Values estimated by a neural network for real and hypothetical materials (not calculations).

With ML-r2SCAN+rVV10, we obtain for P63/mmc Cd(0001) on F-43m ScAuSn(110) (remark: this method failed a lab check) a work of separation (WoS) of 1.49 J/m².